Sr2ScGaS5 (space group Cmc21); ML-DFT-r2SCAN; elastic constant (C12) 30 GPa
CaSnZn2Sc2 (space group P-3m1); ML-DFT-r2SCAN; elastic constant (C12) 43 GPa
PbCoF6 (space group R-3); ML-r²SCAN+U; elastic constant (C12) -6 GPa
Sc3ZnSn3Ag2 (space group P-62m); ML-DFT-r2SCAN; elastic constant (C12) 65 GPa
V14Sn2Pt5WAu2 (space group R3m); ML-DFT-r2SCAN; elastic constant (C12) 110 GPa
VN (space group P-6m2); ML-DFT-r2SCAN; elastic constant (C12) 180 GPa
Ti2Pt2AlSb (space group I-42d); ML-DFT-r2SCAN; elastic constant (C12) 118 GPa
Mn3In5Co2Ge8 (space group P2/m); ML-DFT-r2SCAN; elastic constant (C12) 43 GPa
Ti2AlGe2 (space group P4/mbm); ML-DFT-r2SCAN; elastic constant (C12) 91 GPa
HfPd2Au6 (space group C2/m); ML-DFT-r2SCAN; elastic constant (C12) 145 GPa
GeSe2S (space group Cmcm); ML-r²SCAN+rVV10; elastic constant (C12) 9 GPa
ScNiZn5 (space group P4/mmm); ML-DFT-r2SCAN; elastic constant (C12) 45 GPa